Rough figures, taken from calculations and perturbed at random

crystal; space group; case; functional; remark; result
quartz-type GeO2; -; interstitial Sb atoms with charge +3; approximate r2SCAN; -; long-range migration barrier (along [0 0 1]) 1.11 eV
monoclinic HfO2; P21/c; Al_Hf substitution paired with a La_Hf substitution; approximate HSE06; the host may rearrange around Al_Hf–La_Hf(0); ε(0/-2) − E_V 1.56 eV
bixbyite Sc2O3; -; V_Sc defect and the Si-on-Sc substitution on neighbouring sites; approximate HSE06; -; -2/-4 level, VBM-referenced 5.93 eV
4H-SiC; -; substitutional Cl on the C sublattice next to Sc at a Si site; approximate HSE06; -; location of ε(-1/-2) above the valence band edge 3.42 eV
silicon; -; complex of C at an interstitial site and a single In atom replacing Si at nearest-neighbour separation; approximate HSE06; -; thermodynamic 0/-1 level above the valence band 0.61 eV
MoS2; -; In(i)(+1), bulk 2H; approximate r2SCAN; r2SCAN's barrier changed by -0.25 eV from the smaller supercell to the larger, so it may not be converged in the cell's size; hopping barrier for long-range diffusion (within the (0 0 1) plane) 1.55 eV
wurtzite GaN; P63mc; nearest-neighbour configuration of the Si_Ga substitutional defect and Be at a site normally held by Ga; approximate HSE06; -; pair binding energy for a Fermi level at mid-gap 0.69 eV
α-quartz SiO2; -; Ge substituting for Si and one C atom in place of a host O atom on neighbouring sites; approximate HSE06; C_O–Ge_Si can rearrange into a lower defect; binding energy for C_O(-2) + Ge_Si(0) → C_O–Ge_Si(-2) 0.93 eV
β-Ga2O3; -; substitutional Ti on the Ga sublattice next to a vacancy on the Ga site; approximate HSE06; v_Ga can rearrange into a lower defect; binding energy of the pair in charge state -2 1.26 eV
θ-Al2O3; -; substitutional Si on the Al site and a vacancy on the Al sublattice side by side; approximate HSE06; "the host may rearrange around Si_Al–v_Al(+2); the host may rearrange around v_Al(+1)"; energy gain upon Si_Al(+1) + v_Al(+1) → Si_Al–v_Al(+2) -0.93 eV
CaF2; Fm-3m; complex of a vacant fluorine site and a missing fluorine atom; approximate HSE06; -; binding energy associated with v_F(-1) + v_F(0) → v_F–v_F(-1) 0.68 eV
tetragonal SrTiO3; -; single Sc atom replacing Ti paired with Sc at a site normally held by Ti at nearest-neighbour distance; approximate HSE06; "sensitive to the host's soft mode; the perfect host can distort, which the reference lacks"; transition level for 0/-2 relative to the VBM 1.16 eV
bixbyite In2O3; -; interstitial O with Si substituting for In as its nearest neighbour; approximate HSE06; -; complex binding energy with E_F at mid-gap 0.87 eV
monoclinic ZrO2; P21/c; Sr substituting for Zr next to the Nb_Zr substitutional defect; approximate HSE06; -; transition level below conduction band (-2/-3) 0.09 eV
rutile SnO2; -; N_O substitutional defect and substitutional Zn on the Sn site side by side; approximate HSE06; -; thermodynamic +3/+2 level above the valence band 1.28 eV
wurtzite ZnO; -; copper atom occupying a zinc site next to a zinc vacancy; approximate HSE06; -; fixed-charge binding energy for Cu_Zn(0) + v_Zn(0) → Cu_Zn–v_Zn(0) 0.4 eV
diamond-cubic Ge; Fd-3m; nearest-neighbour pair of one Bi atom in place of a host Ge atom and B at a site normally held by Ge; approximate HSE06; -; binding energy, neutral complex from neutral partners 1.09 eV
bixbyite Y2O3; -; complex of nitrogen at an oxygen site and a H_i interstitial; approximate HSE06; "the host may rearrange around N_O–H_i(+5); N_O–H_i(+5) may not be converged"; charge-conserving binding energy for N_O(+4) + H_i(+1) → N_O–H_i(+5) -1.4 eV
C; Fd-3m; interstitial C beside Al replacing a C atom; approximate HSE06; Al_C–C_i(+2) has rearranged away from the named sites; association energy for Al_C(+1) + C_i(+1) → Al_C–C_i(+2) 3.93 eV
zinc-blende InP; -; vacancy left by a missing P atom with Be substituting for In as its nearest neighbour; approximate HSE06; -; thermodynamic charge transition level (+2/0) from the valence band 0.22 eV
InGaZnO4; -; Na atom at an interstitial site in charge state +1, ordered crystalline; approximate HSE06; -; migration enthalpy (along [0 1 0]) 0.57 eV
wurtzite AlN; -; Y on Al's site next to a vacancy of N; approximate HSE06; -; +3/+2 ionization level above the VBM 1 eV
hexagonal La2O3; -; nearest-neighbour pair of a vacancy on the O sublattice and the Si-on-La substitution; approximate HSE06; -; binding energy (attraction positive) for Si_La(+1) + v_O(0) → Si_La–v_O(+1) 0.27 eV
HfZrO4; Pc; La_Zr substitutional defect immediately neighbouring Sc occupying one Hf site, an ordered alloy; approximate HSE06; "the host may rearrange around La_Zr–Sc_Hf(+2); the host may rearrange around La_Zr(+2); the host may rearrange around Sc_Hf(+1)"; pair binding energy for a Fermi level at the host's own trapped hole's level 0.74 eV